Machine-learning estimates, not calculations

Within ML-HSE06, C at an interstitial site in the first coordination shell of the Sn-on-W substitution in 2H-WS2 (P63/mmc) is found to have a binding energy (positive if they attract) (Sn_W(-2) + C_i(+1) → Sn_W–C_i(-1)) of 1.59 eV.